Approximate values from a learned model for known or invented materials.

## InN/Al$_{x}$Ga$_{1-x}$As (x = 0.25) interface on GaAs(001)
ML-HSE06 with spin–orbit coupling results
remark: this method failed a lab check
electron barrier from the first layer into the second: 1.12 eV